Estimated by a model fitted to DFT

tetragonal Nb5Si3(101)/hexagonal GaN(11-20) junction by estimated r2SCAN+rVV10 (remark: this method failed a lab check: work of separation) → work of separation 2.83 J/m²
tetragonal Mo5Si3(110)/hexagonal NbSi2(0001) junction by estimated r2SCAN+rVV10 → work of separation 4.25 J/m²
orthorhombic Ti2Se(010)/cubic Mo(110) junction by estimated r2SCAN+rVV10 → work of separation 3.85 J/m²
tetragonal KAlF4(001)/cubic Sr3BiN(110) junction by estimated r2SCAN+rVV10 → work of separation 0.54 J/m²
cubic Cu3Au(110)/cubic Mo(100) junction by estimated r2SCAN+rVV10 → work of separation 4.01 J/m²
tetragonal MnGa(001)/cubic NaBr(100) junction by estimated r2SCAN+rVV10 (remark: this method failed a lab check: work of separation) → work of separation 0.37 J/m²
cubic Mo3Ga(100)/cubic GaAs(100) junction by estimated r2SCAN+rVV10 (remark: this method failed a lab check: work of separation) → work of separation 2.83 J/m²
I41md TaP(103) on P213 PdGa(110) by estimated r2SCAN+rVV10 → work of separation 2.27 J/m²
monoclinic Cu2SiS3(010)/cubic InP(110) junction by estimated r2SCAN+rVV10 → work of separation 0.57 J/m²
Al(111) on X2 oxyorthosilicate-type Y2SiO5(−111) by estimated r2SCAN+rVV10 (remark: this method failed a lab check: a work of adhesion's change between two substrates) → work of separation 1.15 J/m²
Im-3m Na(111) on Pbcn W2C(010) by estimated r2SCAN+rVV10 → work of separation 1.88 J/m²
Fe(110) on S-terminated 211 MAX-type Ti2SC(0001) by estimated r2SCAN+rVV10 (remark: this method has passed no lab check, and failed one on pairs that react) → work of separation 2.55 J/m²
cubic RbF(100)/tetragonal LaOF(100) junction by estimated r2SCAN+rVV10 → work of separation 0.81 J/m²
Fm-3m Rb2Se(111) on R-3m Ba3P2O8(0001) by estimated r2SCAN+rVV10 → work of separation 0.74 J/m²
Fm-3m SrF2(111) on Fd-3m ZnAl2S4(111) by estimated r2SCAN+rVV10 → work of separation 0.86 J/m²
orthorhombic PtGe2(110)/tetragonal WB(001) junction by estimated r2SCAN+rVV10 → work of separation 1.98 J/m²
orthorhombic Sn2S3(001)/tetragonal Ag2ZnSnS4(110) junction by estimated r2SCAN+rVV10 → work of separation 0.32 J/m²
cubic V3Si(111)/cubic Na2Te(111) junction by estimated r2SCAN+rVV10 (remark: this method failed a lab check: work of separation) → work of separation 0.85 J/m²
rhombohedral PtCoO2(0001)/hexagonal Nb3Se4(10-10) junction by estimated r2SCAN+rVV10 → work of separation 2.95 J/m²
cubic SrHg(100)/orthorhombic BaMgF4(010) junction by estimated r2SCAN+rVV10 (remark: this method failed a lab check: work of separation) → work of separation 0.67 J/m²
orthorhombic Ag2SiO3(010)/orthorhombic TlI(010) junction by estimated r2SCAN+rVV10 → work of separation 1 J/m²
tetragonal HfH2(101)/tetragonal V8N(100) junction by estimated r2SCAN+rVV10 → work of separation 3.65 J/m²
Cmcm SrSn(010) on P63mc GaN(11-20) by estimated r2SCAN+rVV10 (remark: this method failed a lab check: work of separation) → work of separation 0.9 J/m²
rhombohedral Bi(0001)/hexagonal AlN(0001)B junction by estimated r2SCAN+rVV10 (remark: this method failed a lab check: work of separation) → work of separation 0.82 J/m²